Surrogate-model predictions

formula  theory  remark  work of separation [J/m²]
YSi2(10-10) (P6/mmm) on TaMoN(001) (P4/nmm)  estimated r2SCAN+rVV10  -  1.25
ScS(100) (Fm-3m) on NdAlO3(01-12) (R-3c)  estimated r2SCAN+rVV10  this method failed a lab check: work of separation  1.36
rock salt-type KBr(001)–Pb(111) interface  estimated r2SCAN+rVV10  this method failed a lab check: a work of adhesion's change between two substrates  0.27
Fd-3m NdPt2(100) on Pm-3n Mo3Si(100)  estimated r2SCAN+rVV10  -  3.77
TaO2(100) (P42/mnm) on AgInSe2(101) (I-42d)  estimated r2SCAN+rVV10  this method failed a lab check: work of separation  0.68
RuO2(101) (P42/mnm) on TaNi2(110) (I4/mmm)  estimated r2SCAN+rVV10  -  3.66
P-3m1 Ag2F(10-10) on Fdd2 PdF4(010)  estimated r2SCAN+rVV10  this method failed a lab check: work of separation  1.98
AuSn(10-11) (P63/mmc) on BaMg2Bi2(0001) (P-3m1)  estimated r2SCAN+rVV10  this method failed a lab check: work of separation  1.15
ZrRu(100) (Pm-3m) on VN(100) (Fm-3m)  estimated r2SCAN+rVV10  -  3.46
CoB(210) (Pnma) on HfSi2(010) (Cmcm)  estimated r2SCAN+rVV10  -  4
P4/mmm PdHg(110) on Pnma Sb2S3(100)  estimated r2SCAN+rVV10  this method failed a lab check: work of separation  0.67
TiO(20-1) (C2/m) on Mg2V2O7(001) (P-1)  estimated r2SCAN+rVV10  this method failed a lab check: work of separation  1.89
Pb(110) (Fm-3m) on BeP2(110) (C2/c)  estimated r2SCAN+rVV10  this method failed a lab check: work of separation  0.68
ThTe(110) (Pm-3m) on CdF2(110) (Fm-3m)  estimated r2SCAN+rVV10  this method failed a lab check: work of separation  1.99
VH2(111) (Fm-3m) on NaO(0001) (P-62m)  estimated r2SCAN+rVV10  this method failed a lab check: work of separation  0.97
P6/mmm HfB2(0001) on Fm-3m ZrO2(111)  estimated r2SCAN+rVV10  this method failed a lab check: work of separation  2.37